Approximate values from a learned model for real and hypothetical materials.

When Ba7Cd2Hf4O21Zn4 (I-4m2, No. 119) is calculated with ML-r²SCAN, the hole mass is 1.51 m_e.
We ran ML-r2SCAN+rVV10 with HSE06 band edges on the SrSe(100)/Bi2Se3(0001) heterointerface and found that its valence offset (film less substrate) is 0.61 eV.
When Ca2NiSi (P2_1/m, No. 11) is calculated with ML-r²SCAN, the bulk modulus is 47.4 GPa.
We ran ML-HSE06+SOC on In0.9375Al0.0625P/In0.4375Al0.375Ga0.1875As on InP(001) (remark: this method failed a lab check) and found that its hole barrier from the first layer into the second is -0.28 eV.